W5Si3 on Si(111)
functional: ML-r2SCAN with HSE06 band edges
remark: this method failed a lab check
hole barrier: 0.6 eV

rhombohedral SCr₂O₃ [R-3m]
functional: ML-DFT (r2SCAN)
size of the spin polarisation at Fermi level: 94 %